Output of a DFT surrogate for known or invented materials (not calculations)

compound, symmetry, system, functional, remark, result
Y₂GeAl₉, "P4/mmm, #123", -, ML-DFT (r2SCAN), -, ωp 5.57 eV
Ta4AlGaC2, P-6m2, -, ML-DFT (r2SCAN), -, estimated Eg 0.00 eV
Al, "P6₃/mmc, #194", dilute Ag solute, ML-r²SCAN+rVV10, -, solution energy relative to the elemental solute 0.31 eV
film of AuZn(100) on hexagonal MoS₂(0001), -, -, ML-r²SCAN+rVV10 with HSE06 band edges, this method failed a lab check, barrier height ΦBn 0.45 eV
dmitryivanovite (CaAl₂O₄), -, "Si_Al center, at the allowed chemical potentials that minimize its formation energy", ML-r²SCAN with HSE06 band edges, further charges may be stable, defect formation enthalpy with the Fermi energy at midgap -0.90 eV
"amorphous As-Ge-S (30 at.% Ge and 16 at.% S, balance As)", -, -, ML-r²SCAN+rVV10, a learned potential made the glass, ρ 4.54 g/cm³
HfSi₂O₆, "C2/c, #15", "(110)-oriented surface, from the bulk band edges", ML-hybrid DFT (HSE06), -, valence band maximum below the vacuum level 8.22 eV
ZrTi2NbAuO9, P21, -, ML-r²SCAN+U, -, G 49.1 GPa